Estimates for ideal, clean interfaces

cubic BaSnO3 (110) with a hexagonal Ti (0001) overlayer
functional: ML-predicted r2SCAN+rVV10
remark: this method failed a lab check: work of separation
work of separation: 4.1 J/m²

cubic Na (110) with a hexagonal Y5Ge3 (10-10) overlayer
functional: ML-predicted r2SCAN+rVV10
work of separation: 1 J/m²

rhombohedral RbHoSe2 (10-14) with a hexagonal La (0001) overlayer
functional: ML-predicted r2SCAN+rVV10
remark: this method failed a lab check: work of separation
work of separation: 1.1 J/m²

hexagonal Ti2GaC (0001) with a cubic CoSi (111) overlayer
functional: ML-predicted r2SCAN+rVV10
work of separation: 5.1 J/m²

cubic Cs2PtCl6 (111) with a rhombohedral BaSiF6 (11-20) overlayer
functional: ML-predicted r2SCAN+rVV10
work of separation: 0.3 J/m²

Pnnm RuSb2(010) on P-1 Ca2V2O7(101)
functional: ML-predicted r2SCAN+rVV10
work of separation: 0.6 J/m²

tetragonal Ba2ZnN2 (001) with an orthorhombic SrZrO3 (101) overlayer
functional: ML-predicted r2SCAN+rVV10
work of separation: 2.8 J/m²

W (100) (Im-3m) with a tetragonal Zr2Ni (110) overlayer
functional: ML-predicted r2SCAN+rVV10
work of separation: 5.3 J/m²

orthorhombic TlF (100) with a W (110) (Im-3m) overlayer
functional: ML-predicted r2SCAN+rVV10
remark: this method failed a lab check: work of separation
work of separation: 0.7 J/m²

Fd-3m PrPt2(100) on Pm-3m FeCo(110)
functional: ML-predicted r2SCAN+rVV10
work of separation: 3.5 J/m²

monoclinic Sr2Ru3O10 (100) with a hexagonal Mg (0001) overlayer
functional: ML-predicted r2SCAN+rVV10
work of separation: 3.9 J/m²

Pt(111) on ZrN(001) (rock salt structure)
functional: ML-predicted r2SCAN+rVV10
remark: this method has passed no lab check, and failed one on pairs that react
work of separation: 4 J/m²

cubic Nb3Au (100) with an orthorhombic Cu2SnTe3 (101) overlayer
functional: ML-predicted r2SCAN+rVV10
work of separation: 2.8 J/m²

orthorhombic CoGe2 (201) with a cubic TiRe (111) overlayer
functional: ML-predicted r2SCAN+rVV10
work of separation: 4 J/m²

I4/mcm SrS2(112) on I-42m Cu2ZnGeSe4(001)
functional: ML-predicted r2SCAN+rVV10
work of separation: 0.8 J/m²

P4/nmm TaMoN(001) on Fm-3m KCl(110)
functional: ML-predicted r2SCAN+rVV10
remark: this method failed a lab check: work of separation
work of separation: 0.5 J/m²